Surrogate-model predictions

| formula | symmetry | system | functional | remark | result |
|---|---|---|---|---|---|
| alpha-Al2O3 | R-3c | F on O's site next to interstitial vanadium (V, which isn't a vacancy) | estimated HSE06 | shallow levels aren't counted | transition level above valence band (+1/0) 6.3 eV |
| diamond-cubic Ge | - | Fe in an interstitial position complexed with substitutional Sn (Fe_{i}–Sn_{Ge}) | ML-estimated HSE06 | shallow levels aren't counted | transition level above valence band (+1/0) 0.51 eV |
| 2H-WSe2 | - | Te substitutional on Se complexed with a La substitutional on W (TeSe–LaW) | ML-HSE06 | shallow levels aren't counted | transition level above valence band (0/-1) 0.52 eV |
| rutile TiO2 | P42/mnm | F on O's site next to N on O's site | surrogate HSE06 | shallow levels aren't counted | transition level above valence band (+8/+6) 0.48 eV |
| cubic Y2O3 | - | Fe in an interstitial position complexed with C in an interstitial position (Fe_{i}–C_{i}) | ML-HSE06 | shallow levels aren't counted | transition level above valence band (0/-1) 3.91 eV |
| HfZrO4 | Pc, #7 | Co in an interstitial position complexed with a Cd substitutional on Zr (Co_{i}–Cd_{Zr}), compositionally ordered alloy | estimated HSE06 | shallow levels aren't counted | transition level above valence band (-2/-3) 5.14 eV |
| zinc blende InP | F-43m, #216 | P monovacancy complexed with a La substitutional on In (VP–LaIn) | estimated HSE06 | shallow levels aren't counted | transition level above valence band (+3/+1) 0.17 eV |
| β-Si3N4 | P63/m, #176 | Sc substitutional on Si complexed with an Ag substitutional on Si (ScSi–AgSi) | surrogate HSE06 | shallow levels aren't counted | transition level above valence band (0/-1) 0.82 eV |